Estimates, from a fitted model

Columns: ML-estimated volume per atom [Å³]; ML-estimated thermal conductivity [W/mK]; ML-estimated bulk modulus [GPa]
MnTeS4: 23.2 1.7 27.6
Sr3Al6Ge2O16: 13.01 2.4 107
FeH2F5: 11.22 3.3 17.5
CaTaF7: 14.34 1.9 35.5
Sm7PC3Se8O10: 18.02 1.3 72
CsNi4BV2O11: 12.10 2.7 98
VPt1.7In0.3: 15.20 4.1 211
Li2Pb2I2O2BrF: 22.5 0.61 28.3
Ca2Fe6O11: 10.70 5.6 175
Rb3P7Pb2O21: 15.37 1.2 34.0
B2Mo2O: 10.21 33 266
Bi6Br3O9Pr: 18.74 0.77 56
Gd2Rh3Si: 17.50 15 138
LaGaOS2: 18.93 1.9 86
CeH10Cd2Cl3O3: 13.23 1.3 24.6
NdAgTe2: 29.6 0.9 46.1